These calculated values have been blurred a little, so none is exact

According to approximate HSE06, Sn on Si's site next to interstitial K in alpha-quartz SiO2 (space group P3221) (remark: the host may rearrange around Sn_Si–K_i(-1)) has a (+1/-1) defect level above the top of the valence band of 4.89 eV.
At the approximate HSE06 level, a vacancy of C next to a vacancy of C in 4H-SiC (space group P63mc) shows a (+1/0) defect level above the top of the valence band of 1.34 eV.